ML estimates for known or invented materials.

ML-r2SCAN meta-GGA predicts that Cs4Na3AgF8 [R-3m] has a hole mass of 15.6 m0.
ML-r2SCAN with HSE06 band edges gives Ag in an interstitial position (Ag_i) in Cs2K4Mg3Sn3 [#81] (remark: further charges may be stable) a charge-state transition level (+/0) referenced to the VBM of 0.61 eV.
ML-r2SCAN meta-GGA gives the (0001) facet of BaCdGaBi2 [#166] an electron work function of 4.09 eV.
ML-r2SCAN+rVV10 gives the (0001) facet of SrZr7Tc4 [#164] an electron work function of 2.69 eV.
ML-r2SCAN+rVV10 gives the (130) surface of Ca2SiS4 [Pnma] a VBM depth below vacuum of 5.48 eV.
ML-r2SCAN+U+rVV10 predicts that VOF3 [Cmcm] has a ΔE_f of -2.68 eV/atom.
ML-r2SCAN with HSE06 band edges predicts that Lu-site Mg (Mg_Lu) in pyrochlore lutetium stannate (under the most favorable growth conditions for the defect) (remark: further charges may be stable) has a formation energy (E_F = E_g/2) of 0.60 eV.
ML-DD-r2SCANH with spin-orbit coupling gives Be2GaBSe2S2 [C2] a predicted band gap of 3.10 eV.